A fitted model's guesses for materials that may not exist (not calculations)

With ML-HSE, we obtain for Mg4 Mn1 Se5 in No. 12 a predicted band gap of 2.66 eV.

With ML-r²SCAN+rVV10, we obtain for amorphous Al31Hf27Y24Si18 oxynitride with 50% N (remark: a learned potential made the glass) a density of 5.71 g/cm³.

Calculations on Zr3In on a Si(001) substrate, with segregated Ag with ML-r²SCAN with HSE06 band edges (remark: this method failed a lab check) yield an electron barrier of 0.27 eV.

With ML-r²SCAN+rVV10, we obtain for K3 Np1 S8 Sc3 in No. 166 a mean electron effective mass of 3.8 electron masses.